Crystal  Space group  Case  Method  Result
(101) LiMo3Se4 surface  P-1  -  an ML model of the study of adsorption in HSE06 (starting from r2SCAN's structures)  HSE06 adsorption energy of H 0.2 eV
(10-1) Ba3TiBe8O13 surface  C2  -  ML-RPBE  hydrogen adsorption energy calculated with the RPBE functional 0.7 eV
TaAl2  Cmmm  (131) surface  ML-RPBE  carbon adsorption energy calculated with the RPBE functional 1.5 eV
(021) Co12Au7Zn4 surface  C2/m  -  ML-RPBE  nitrogen adsorption energy calculated with the RPBE functional 0.4 eV
(11-20) Sb3Tl2S2 surface  R-3m  -  ML-DFT (r2SCAN)  CO adsorption energy (r2SCAN) -0.3 eV
BaRa3Ta4O14  P-1  (212) surface  an ML model of the study of adsorption in HSE06+D4 (starting from r2SCAN's structures)  H* adsorption energy ΔE_ads (hybrid DFT, HSE06+D4) 0.8 eV
(112) YRh3P surface  I4mm  -  an ML model of the study of adsorption in HSE06+D4 (starting from r2SCAN's structures)  H* adsorption energy ΔE_ads (hybrid DFT, HSE06+D4) -1.0 eV
YSc2N3  Pbam  (201) surface  ML-RPBE  RPBE-calculated adsorption energy E_ads for OH -0.2 eV
(110) chalcopyrite copper indium ditelluride surface  -  -  an ML model of the study of adsorption in HSE06+D4 (starting from r2SCAN's structures)  H2O adsorption energy (HSE06+D4) -0.8 eV
(001) Mn2Zr3S8 surface  C2/m  -  ML-DFT (r2SCAN)  hydrogen adsorption energy calculated with the r²SCAN functional 0.5 eV
(101) BaMg6Ge2 surface  P4/mmm  -  ML-RPBE  RPBE-calculated adsorption energy E_ads for OH -1.6 eV
(01-12) Ti15MnC13 surface  R3m  -  ML-RPBE  oxygen adsorption energy calculated with the RPBE functional -2.3 eV
(0001) ZrNb3N4 surface  R-3m  -  an ML model of the study of adsorption in HSE06+D4 (starting from r2SCAN's structures)  CO adsorption energy (HSE06+D4) -2.0 eV
(110) ErFe2Ga2C surface  P4/mmm  -  ML-RPBE  sulfur adsorption energy calculated with the RPBE functional -2.2 eV
(110) RaMg2Pt surface  Cmcm  -  ML-RPBE  hydrogen adsorption energy calculated with the RPBE functional -0.3 eV
(101) Ti6CrZn5Ga8Al4 surface  P-42m  -  an ML model of the study of adsorption in HSE06+D4 (starting from r2SCAN's structures)  H* adsorption energy ΔE_ads (hybrid DFT, HSE06+D4) -0.8 eV
(041) Y2SiSe surface  Cmcm  -  an ML model of the study of adsorption in HSE06+D4 (starting from r2SCAN+rVV10's structures)  S* adsorption energy ΔE_ads (hybrid DFT, HSE06+D4) -2.5 eV
(231) Fr4PtO4 surface  I4/m  -  ML-RPBE  oxygen adsorption energy calculated with the RPBE functional 1.7 eV
(101) Zr4NiGe surface  P4/mcc  -  ML-RPBE  oxygen adsorption energy calculated with the RPBE functional -2.9 eV
(101) YCoGa surface  Pnma  -  ML-RPBE  RPBE-calculated adsorption energy E_ads for CH3 0.3 eV
Nb5Ni13Au2  I4/m  (001) surface  an ML model of the study of adsorption in HSE06 (starting from r2SCAN's structures)  HSE06 adsorption energy of C 2.0 eV
(110) Y3Hf3Cu4Ni4Rh4 surface  C2/m  -  ML-DFT (r2SCAN)  hydrogen adsorption energy calculated with the r²SCAN functional -0.9 eV
(110) Ba2ZnSn7 surface  P-4m2  -  ML-RPBE  hydrogen adsorption energy calculated with the RPBE functional 0.1 eV
(10-110) TiTa4N5 surface  R-3m  -  ML-BEEF-vdW, on RPBE's structures  H adsorption energy (BEEF-vdW) -0.6 eV
(0001) KLiBe2As2 surface  P-3m1  -  ML-DFT (r2SCAN)  H2O adsorption energy (r2SCAN) -0.8 eV
(11-21) La2IrSi2 surface  P-62m  -  ML-DFT (r2SCAN)  oxygen adsorption energy calculated with the r²SCAN functional -2.6 eV
Cu5Au2Ge  I4/mmm  (110) surface  ML-DFT (r2SCAN)  oxygen adsorption energy calculated with the r²SCAN functional 1.1 eV
(010) Ca7MgZnFe2Co surface  Pmc21  -  ML-DFT (r2SCAN)  hydrogen adsorption energy calculated with the r²SCAN functional -0.7 eV
(11-20) Mg3CdIn5Sn surface  R-3m  -  ML-RPBE  hydrogen adsorption energy calculated with the RPBE functional 0.3 eV
Zr5CN4  I4/m  (101) surface  an ML model of the study of adsorption in HSE06+D4 (starting from r2SCAN's structures)  N* adsorption energy ΔE_ads (hybrid DFT, HSE06+D4) -0.5 eV
(10-10) YSn2TaN4 surface  P3m1  -  ML-DFT (r2SCAN)  OH adsorption energy (r2SCAN) -1.2 eV
(11-20) Pd2OsTe6 surface  P-31m  -  ML-RPBE  RPBE-calculated adsorption energy E_ads for OH 0.6 eV